ML estimates for materials that may not exist:

Crystal & Symmetry & Method & Modulus of rigidity [GPa] \\
\hline
tetragonal BaY$_{2}$Pd$_{3}$ & P4/mmm, tetragonal & ML-r²SCAN & 24.5 \\
monoclinic DyThW$_{6}$C$_{3}$O$_{3}$ & P2$_{1}$, monoclinic & ML-r2SCAN+rVV10 & 124 \\
Zn3Fe5Ag & P-62m & ML-r²SCAN & 45.2 \\
rhombohedral KBa$_{3}$TaO$_{6}$ & R$\bar{3}$c, rhombohedral & ML-r²SCAN & 40.7 \\
cubic PbV$_{3}$N$_{3}$ & Pm$\bar{3}$n, cubic & ML-r²SCAN & 80 \\
tetragonal TiY$_{2}$Ni & I$\bar{4}$m2, tetragonal & ML-r²SCAN & 22.9 \\
trigonal PrRhI & P$\bar{3}$m1, trigonal & ML-r²SCAN & 11.3 \\
YSc2Ta2Ga2Rh & Cc & ML-r²SCAN & 54 \\
trigonal Ni$_{2}$In$_{2}$P & P$\bar{3}$m1, trigonal & ML-PBEsol & 49 \\
orthorhombic Y$_{2}$Rh$_{2}$Si & Immm, orthorhombic & ML-r²SCAN & 36.8 \\
orthorhombic CuSiO$_{3}$ & Pmma, orthorhombic & ML-r2SCAN+rVV10 & 33.4 \\
Y3Sn5SbPd8 & Amm2 & ML-r²SCAN & 33.5 \\
monoclinic LuBiAl$_{2}$O$_{6}$ & P2$_{1}$/m, monoclinic & ML-r²SCAN & 121 \\
trigonal SrNp$_{2}$Ti$_{2}$PbO$_{12}$ & P$\bar{3}$1c, trigonal & ML-r2SCAN+U & 37.9 \\
cubic Ti$_{4}$Mn$_{2}$O & Fd$\bar{3}$m, cubic & ML-r²SCAN & 87 \\
cubic YbVO$_{2}$ & Fd$\bar{3}$m, cubic & ML-r²SCAN & 80 \\